crystal; functional; remark; hole barrier from the first layer into the second [eV]
Ge0.875Sn0.125/MgS on Zn0.6875Cd0.3125Se(001); ML-HSE06 + spin-orbit coupling; this method failed a lab check; 2.52
GaAs0.3125P0.6875/Ge on GaAs(001); ML-HSE06 + spin-orbit coupling; this method failed a lab check; -0.74
Al0.5625Ga0.4375N/ZnO on ZnO(0001); ML-HSE06 + spin-orbit coupling; this method failed a lab check; -0.28
Hg₀.₃₁₂₅Cd₀.₆₈₇₅S/MgS, strained to GaAs₀.₁₂₅Sb₀.₈₇₅ (110); ML-HSE06 + spin-orbit coupling; this method failed a lab check; 0.91
In₀.₆₂₅Al₀.₃₇₅P₀.₃₇₅Sb₀.₆₂₅/In₀.₁₂₅Ga₀.₈₇₅As₀.₈₁₂₅P₀.₁₈₇₅, strained to InP₀.₉₃₇₅Sb₀.₀₆₂₅ (001); ML-HSE06 + spin-orbit coupling; this method failed a lab check; 0.28
AlAs₀.₅₆₂₅Sb₀.₄₃₇₅/AlAs₀.₁₈₇₅P₀.₀₆₂₅Sb₀.₇₅, strained to GaSb (001); ML-HSE06 + spin-orbit coupling; this method failed a lab check; -0.09
GaAs₀.₀₆₂₅Sb₀.₉₃₇₅/AlAs₀.₁₂₅Sb₀.₈₇₅, strained to Al₀.₁₂₅Ga₀.₈₇₅Sb (110); ML-HSE06 + spin-orbit coupling; this method failed a lab check; 0.50
AlSb/In₀.₁₂₅Al₀.₈₇₅As, strained to InAs (001); ML-HSE06 + spin-orbit coupling; this method failed a lab check; 0.43
In₀.₂₅Ga₀.₇₅As/InAs₀.₁₂₅P₀.₈₇₅, strained to InP (001); ML-HSE06 + spin-orbit coupling; this method failed a lab check; 0.44
Al0.6875Ga0.3125As0.6875P0.3125/InAs0.4375P0.5625 on GaAs(110); ML-HSE06 + spin-orbit coupling; this method failed a lab check; -0.56
In₀.₁₂₅Ga₀.₈₇₅P/Al₀.₂₅Ga₀.₇₅As₀.₆₂₅Sb₀.₃₇₅, strained to GaAs (110); ML-HSE06 + spin-orbit coupling; this method failed a lab check; -0.82
In₀.₉₃₇₅Al₀.₀₆₂₅As₀.₈₇₅Sb₀.₁₂₅/Zn₀.₁₈₇₅Cd₀.₆₂₅Mg₀.₁₈₇₅Se, strained to GaSb (110); ML-HSE06 + spin-orbit coupling; this method failed a lab check; 1.10
AlAs₀.₈₁₂₅Sb₀.₁₈₇₅/In₀.₆₈₇₅Ga₀.₃₁₂₅As₀.₃₇₅P₀.₆₂₅, strained to GaAs (001); ML-HSE06 + spin-orbit coupling; this method failed a lab check; -0.03
Ge/Si₀.₅Ge₀.₅, strained to Si₀.₂₅Ge₀.₇₅ (110); ML-HSE06 + spin-orbit coupling; this method failed a lab check; 0.44
Si₀.₂₁₈₇₅Ge₀.₇₈₁₂₅/Si₀.₄₆₈₇₅Ge₀.₄₃₇₅Sn₀.₀₉₃₇₅, strained to Si (001); ML-HSE06 + spin-orbit coupling; this method failed a lab check; 0.04
MgS/InAs, strained to In₀.₄₃₇₅Al₀.₅₆₂₅P (001); ML-HSE06 + spin-orbit coupling; this method failed a lab check; -2.49
InP/InAs₀.₅₆₂₅P₀.₄₃₇₅, strained to In₀.₁₂₅Al₀.₈₇₅Sb (001); ML-HSE06 + spin-orbit coupling; this method failed a lab check; -0.13
In₀.₃₇₅Al₀.₂₅Ga₀.₃₇₅As₀.₃₇₅Sb₀.₆₂₅/Al₀.₅Ga₀.₅Sb, strained to In₀.₇₅Ga₀.₂₅As₀.₉₃₇₅Sb₀.₀₆₂₅ (001); ML-HSE06 + spin-orbit coupling; this method failed a lab check; -0.08
InAs/GaAs₀.₁₂₅P₀.₆₂₅Sb₀.₂₅, strained to AlP (001); ML-HSE06 + spin-orbit coupling; this method failed a lab check; 0.25
In₀.₁₂₅Al₀.₈₇₅As/Zn₀.₈₇₅Cd₀.₁₂₅S₀.₆₂₅Te₀.₃₇₅, strained to In₀.₃₇₅Al₀.₆₂₅P (001); ML-HSE06 + spin-orbit coupling; this method failed a lab check; 0.09
AlN/In₀.₀₆₂₅Ga₀.₉₃₇₅N, strained to AlN (0001); ML-HSE06 + spin-orbit coupling; this method failed a lab check; -0.98
CdTe/Al₀.₁₂₅Ga₀.₈₇₅As₀.₃₁₂₅Sb₀.₆₈₇₅, strained to CdTe (001); ML-HSE06 + spin-orbit coupling; this method failed a lab check; -0.78
Al0.1875Ga0.8125Sb/Hg0.125Mg0.875S on Ge(110); ML-HSE06 + spin-orbit coupling; this method failed a lab check; 2.54
In₀.₆₈₇₅Ga₀.₃₁₂₅As₀.₅₆₂₅P₀.₄₃₇₅/In₀.₉₃₇₅Ga₀.₀₆₂₅As₀.₈₁₂₅P₀.₁₈₇₅, strained to InAs₀.₆₈₇₅P₀.₃₁₂₅ (110); ML-HSE06 + spin-orbit coupling; this method failed a lab check; -0.01